Estimates, from a fitted model

# ML-estimated static dielectric constant; ML-estimated point of fusion [K]; ML-estimated polycrystalline bulk modulus [GPa]; ML-estimated Debye temperature [kelvin]; ML-estimated thermal conductivity [W/(cm K)]
Ba3MgPdO6 13 1800 107 350 0.016
Sr5Nb3.4P0.6O15 35 1900 117 440 0.014
Ge3ZnO7 8 1500 116 440 0.051
La1.9Nd0.1Ti2SiO9 30 1800 138 480 0.017
Ca2BaNiO4 16 2000 98 390 0.024
SrGeSe2 17 1200 38.7 220 0.011
CsEuO2 14 1800 70 250 0.026
LiAs3O8 9 1100 81 490 0.065
Gd2(CO3)3 8 1300 82 390 0.030
Zn(ClO3)2 6.1 470 20.9 270 0.016
SmVS4 13 1400 57 270 0.018
NaPdF3 7.0 970 58 310 0.028
Na12OP6Zn4 11 1000 32.0 310 0.015
EuSiTaO6 20 2000 141 440 0.039
TaZn2InO6 [R3] 20 1900 180 430 0.037
Na4Mn2C5 10 1100 45.5 370 0.047
CuAu2F8 4.4 610 24.3 190 0.015
Ca2NdNbO6 28 2400 137 470 0.019
Ba4YB3O10 12 1800 76 350 0.016
Eu2S3 16 1800 81 260 0.019
Rb3BiS3 9 990 16.1 150 0.0063
TbAs0.07N0.93 44 2700 161 430 0.060
H3S 3.9 180 4.77 210 0.043
HTl 19 380 19.0 110 0.20